Crystal  Space group  Theory  Estimated band gap [eV]
P17H21N  P21/m  ML-HSE06  3.0
Ca2YMn3O9  Pnma  ML-HSE06  0.0
SnC2  P41, tetragonal  an ML model of an optimally tuned hybrid  1.6
Ni3Se2O9  P63/mmc, hexagonal  ML-HSE06  3.7
Zn2CsSbH2  Cmcm, orthorhombic  ML-HSE06  1.9
Ba4MgAsRh3F16  Cmmm  ML-HSE06  2.5
RuN4  C2/c, monoclinic  ML-HSE06  0.1
SrCl2  P-3m1, trigonal  ML-GW (G0W0 from HSE06)  8.8
IrMgSiO6  P-31c, trigonal  ML-HSE06  1.5
La3Lu9Te2Se18O6  R-3  ML-G0W0 with spin-orbit coupling  1.6
SrSc6Ge3Te2Se15  I4/m  ML-evGW0  1.8
Sc4GeTe2Se  P2/m, monoclinic  ML-HSE06  0.0
Al8Na4Se12I3Br  Cm, monoclinic  ML-HSE06  3.5
Pt2Ni6Mo  C2/m, monoclinic  ML-HSE06  0.0
AgTaS5I4  R-3m, rhombohedral  ML-HSE06  1.9
C28Cu32Cl2MnN8O2  P-1, triclinic  ML-HSE06  0.6